Predictions of a model fitted to DFT for known or invented materials (not calculations):

ML-r2SCAN+rVV10 run on melt-quenched amorphous Ge₀.₄₇As₀.₂₃Se₀.₃ (remark: a learned potential made the glass) finished: formation energy E_f = 0.0 eV/atom
ML-r2SCAN+rVV10 run on melt-quenched amorphous Te₀.₆₃Al₀.₃₇O₁.₈₁₅ (remark: a learned potential made the glass) finished: formation energy E_f = -1.8 eV/atom
ML-r2SCAN+rVV10 run on melt-quenched amorphous Si–C (32 at.% Si and 68 at.% C, 2.116 g/cm3) (remark: a learned potential made the glass) finished: formation energy E_f = 0.6 eV/atom
ML-r2SCAN+rVV10 run on melt-quenched amorphous Zn₀.₂Ge₀.₅₂Te₀.₁₉Se₀.₀₉ (remark: a learned potential made the glass) finished: formation energy E_f = 0.0 eV/atom
ML-r2SCAN+rVV10 run on melt-quenched amorphous Al₀.₅₁B₀.₂₉Ta₀.₂O₁.₇ (remark: a learned potential made the glass) finished: formation energy E_f = -3.0 eV/atom
ML-r2SCAN+rVV10 run on melt-quenched amorphous In₀.₃₉Sn₀.₂₄Ga₀.₂₅Zn₀.₁₂O₁.₅₆ (remark: a learned potential made the glass) finished: formation energy E_f = -1.8 eV/atom
ML-r2SCAN+rVV10 run on melt-quenched amorphous As₀.₀₄Te₀.₀₆Se₀.₉ (remark: a learned potential made the glass) finished: formation energy E_f = 0.1 eV/atom
ML-r2SCAN+rVV10 run on melt-quenched amorphous C-B-N-H (26 at.% B, 18 at.% N and 13 at.% H, balance C, 2.270 g/cm3) (remark: a learned potential made the glass) finished: formation energy E_f = -0.1 eV/atom
ML-r2SCAN+rVV10 run on melt-quenched amorphous Sn₀.₃₂Te₀.₃₁In₀.₂₁Zn₀.₁₆O₁.₇₃₅ (remark: a learned potential made the glass) finished: formation energy E_f = -1.6 eV/atom
ML-DFT-r2SCAN run on amorphous Mg58N23Zn19 (remark: a learned potential made the glass) finished: formation energy E_f = -0.4 eV/atom
ML-r2SCAN+rVV10 run on amorphous Zn69Sb13P9Si9 oxide (remark: a learned potential made the glass) finished: formation energy E_f = -1.9 eV/atom
ML-r2SCAN+rVV10 run on melt-quenched amorphous Zr₀.₇₆Ti₀.₂₄O₂ (remark: a learned potential made the glass) finished: formation energy E_f = -3.6 eV/atom
ML-r2SCAN+rVV10 run on amorphous La82N18 oxynitride with 50% N (remark: a learned potential made the glass) finished: formation energy E_f = -2.4 eV/atom
ML-r2SCAN+rVV10 run on amorphous Sb18Ge9S73 (remark: a learned potential made the glass) finished: formation energy E_f = -0.1 eV/atom
ML-DFT-r2SCAN run on a-Ti₀.₃₉La₀.₃₇Ni₀.₂₄ (remark: a learned potential made the glass) finished: formation energy E_f = 0.0 eV/atom
ML-r2SCAN+rVV10 run on melt-quenched amorphous Sb₀.₃₅Se₀.₆₁O₀.₀₄ (remark: a learned potential made the glass) finished: formation energy E_f = -0.2 eV/atom
ML-r2SCAN+rVV10 run on melt-quenched amorphous Ta₀.₆₉Si₀.₁₇Ti₀.₀₉Zr₀.₀₅O₂.₃₄₅ (remark: a learned potential made the glass) finished: formation energy E_f = -3.1 eV/atom
ML-r2SCAN+rVV10 run on melt-quenched amorphous Ti₀.₆₅B₀.₂₁Hf₀.₁₄O₁.₈₉₅ (remark: a learned potential made the glass) finished: formation energy E_f = -3.2 eV/atom
ML-r2SCAN+rVV10 run on melt-quenched amorphous Si₀.₃₈Te₀.₃₂Zr₀.₁₈Sr₀.₁₂O₁.₈₈ (remark: a learned potential made the glass) finished: formation energy E_f = -2.5 eV/atom
ML-r2SCAN+rVV10 run on amorphous B68Al12W11H9 at 2.339 g/cm³ (remark: a learned potential made the glass) finished: formation energy E_f = 0.1 eV/atom
ML-DFT-r2SCAN run on a-Co₀.₆₉Cu₀.₁₆P₀.₁₅ (remark: a learned potential made the glass) finished: formation energy E_f = 0.0 eV/atom
ML-r2SCAN+rVV10 run on a-Y–B (70 at.% Y and 30 at.% B, 2.838 g/cm3) (remark: a learned potential made the glass) finished: formation energy E_f = 0.1 eV/atom
ML-r2SCAN+rVV10 run on amorphous Al58La42 oxide (remark: a learned potential made the glass) finished: formation energy E_f = -3.5 eV/atom
ML-r2SCAN+rVV10 run on melt-quenched amorphous Ga₀.₆₅In₀.₂₉Te₀.₀₆ (remark: a learned potential made the glass) finished: formation energy E_f = 0.1 eV/atom
ML-r2SCAN+rVV10 run on melt-quenched amorphous Si₀.₇₁P₀.₁₇Al₀.₁₂O₂.₀₂₅ (remark: a learned potential made the glass) finished: formation energy E_f = -2.9 eV/atom
ML-r2SCAN+rVV10 run on amorphous As14Se34Ge52 (remark: a learned potential made the glass) finished: formation energy E_f = 0.0 eV/atom
ML-r2SCAN+rVV10 run on melt-quenched amorphous titanium boron oxynitride (B/(Ti+B) = 0.4, N/(N+O) = 0.74) (remark: a learned potential made the glass) finished: formation energy E_f = -1.7 eV/atom
ML-r2SCAN+rVV10 run on melt-quenched amorphous Al₀.₂₃Sb₀.₂Se₀.₅₇ (remark: a learned potential made the glass) finished: formation energy E_f = -0.6 eV/atom
ML-r2SCAN+rVV10 run on amorphous Pd60Ti31Ba9 oxide (remark: a learned potential made the glass) finished: formation energy E_f = -1.9 eV/atom
ML-r2SCAN+rVV10 run on melt-quenched amorphous Ga₀.₃₄Te₀.₆₆ (remark: a learned potential made the glass) finished: formation energy E_f = -0.2 eV/atom
ML-r2SCAN+rVV10 run on melt-quenched amorphous Ga₀.₁As₀.₀₇Se₀.₈₃ (remark: a learned potential made the glass) finished: formation energy E_f = -0.1 eV/atom
ML-r2SCAN+rVV10 run on amorphous Ni87Al13 oxide (remark: a learned potential made the glass) finished: formation energy E_f = -1.7 eV/atom